# A fitted model's guesses for possibly hypothetical materials (not calculations)

crystal	symmetry	system	theory	remark	transition level above valence band (0/-1) [eV]
AlICl₆	P2₁	arsenic substituting for chlorine (As_{Cl})	ML-DD-RSH-CAM	further charges may be stable	3.13
Co₂MgO₄	I4₁/a	magnesium vacancy (V_{Mg})	ML-HSE06	further charges may be stable	1.05
Y3Cu3Sb4	I-43d	C on Sb's site	ML-r2SCAN with HSE06 band edges	further charges may be stable	0.06
Al4SbAs3	P-43m	W on As's site	ML-HSE06	further charges may be stable	0.79
ordered Sr₁.₅Ca₁.₅GeS₄	P6̄m2	calcium vacancy (V_{Ca})	ML-r2SCAN+rVV10 with HSE06 band edges	further charges may be stable	0.29
BaMg₅Bi₄	P3̄m1	silicon substituting for bismuth (Si_{Bi})	ML-r2SCAN+rVV10 with HSE06 band edges	further charges may be stable	0.00
AgVO₃	Cm	titanium substituting for vanadium (Ti_{V})	ML-r2SCAN with HSE06 band edges	further charges may be stable	0.82
Al₄SnO₇	Pmn2₁	titanium substituting for aluminum (Ti_{Al})	ML-HSE06	further charges may be stable	4.66
SiC	P6₃mc	aluminum substituting for silicon (Al_{Si})	ML-HSE06	further charges may be stable	0.28
InSe	P6₃/mmc	phosphorus substituting for selenium (P_{Se})	ML-HSE06	further charges may be stable	0.23
K₃OsH₇	Fmm2	potassium vacancy (V_{K})	ML-HSE06	further charges may be stable	1.07
LaAuO₂	P4̄m2	antisite lanthanum on the gold sublattice (La_{Au})	ML-HSE06	further charges may be stable	2.38
Sr₃LaAl₇N₂₆	P3̄1m	antisite nitrogen on the aluminum sublattice (N_{Al})	ML-r2SCAN with HSE06 band edges	further charges may be stable	2.05
ZrO2	P21/c	Nb on Zr's site	ML-HSE06	further charges may be stable	4.38
Ca₃AlP₃	Pnma	antisite calcium on the aluminum sublattice (Ca_{Al})	ML-r2SCAN with HSE06 band edges	further charges may be stable	0.14
ordered AgGaSe₁.₅S₀.₅	C2	nitrogen substituting for selenium (N_{Se})	ML-r2SCAN with HSE06 band edges	further charges may be stable	0.25